Machine-learning estimates for known or invented materials (not first-principles results):

ordered Mg0.5Zn0.5Pd7 [P4/mmm] / ML-DFT (r2SCAN) / interband ε_2 at 1.5 eV: 27.0
MgInAlSe4 [I-4] / ML-DFT (r2SCAN) / maximum phonon frequency: 386 cm⁻¹
YAs2Al2Sb [P4/mmm] / ML-DFT (r2SCAN) / C13: 34 GPa
Sr4TeO8 [P-3m1] / ML-DFT (r2SCAN) / estimated direct band gap with SOC: 3.04 eV
AuI7 [P-1] / ML-r2SCAN+rVV10 / cohesive energy of the solid: 1.80 eV/atom
PtPd2 [P63/mmc] / ML-DFT (r2SCAN) / interband ε_2 at 0.75 eV: 73
Lu3ZrO [Pm-3m] / ML-DFT (r2SCAN) / magnetic moment: 0.000 μB/atom
Sn2Zr3Ge9 [Cmcm] / ML-DFT (r2SCAN) / average interband ε₂ between 800 and 2500 nm: 50.5
Ba2OClF [P3m1] / ML-r2SCAN+rVV10 shifted to the HSE06 gap / long-wavelength birefringence: 0.0206
YPdGe [P-62m] / ML-DFT (r2SCAN) / Fermi velocity v_F (rms): 4.31 ×10⁵ m/s
CsBaF3 [P212121] / ML-r2SCAN shifted to the HSE06 gap / lowest photon energy with direct absorption coefficient α_dir ≥ 10 μm⁻¹: 9.04 eV
Ba8Fe7BiSi4O28 [P2] / ML-r2SCAN+U / E(lowest non-FM order) − E(FM): -143 meV per magnetic atom
In0.25Al0.125Ga0.625As–Al0.5625Ga0.4375As heterointerface grown on GaAs(001) / ML-HSE06 + spin-orbit coupling / estimated bandgap of In0.25Al0.125Ga0.625As: 1.17 eV
Ba3(PSe4)(PO4) [P-1] / ML-DFT (r2SCAN) / dimensionless Fröhlich hole–phonon coupling constant: 4.9
AgHf2(AsO4)3 [P3m1] / ML-DFT (r2SCAN) / reflectivity below the band gap: 0.075
Ba3CrSn2O9 [P-3m1] / ML-DFT (r2SCAN) / solar absorptivity of the opaque material: 84.4 %